Estimates from a network trained on simulations for known or invented materials (not simulated directly):

ML-r2SCAN gives the (001) surface of K5PaO5 [C2/m] an ionization energy of 1.58 eV.
ML-r2SCAN predicts that the (100) Mn3Cd2Ga2B2O12 surface [#61] has an ionization energy of 5.22 eV.
ML-r2SCAN gives the (100) PbGa4O8 surface [#12] an ionization energy of 7.60 eV.
ML-r2SCAN+rVV10 predicts that the (10-1) Sr2Pr7Bi21Te45 surface [#11] (remark: 4f levels left out) has an ionization energy of 4.81 eV.